Rough figures, taken from calculations and perturbed at random

{"compound": "monoclinic HfO2", "system": "nickel interstitial migration, neutral", "method": "approximate HSE06", "migration barrier (within the (1 0 0) plane) [eV]": 1.94}
{"compound": "cubic diamond (C)", "system": "hydrogen–magnesium complex (H_i–Mg_C)", "method": "approximate HSE06", "binding energy (positive if they attract) (Mg_C(-1) + H_i(0) → Mg_C–H_i(-1)) [eV]": 3.94}
{"compound": "4H-SiC", "system": "carbon–magnesium complex (C_i–Mg_Si)", "method": "approximate HSE06", "remark": "Mg_Si–C_i can rearrange into a lower defect", "binding energy (positive if they attract) (Fermi level at mid-gap) [eV]": 2.66}
{"compound": "HfZrO4", "space_group": "Pc", "system": "Ta on Hf's site next to a vacancy of O, an ordered alloy", "method": "approximate HSE06", "binding energy (positive if they attract) (Fermi level at mid-gap) [eV]": -0.35}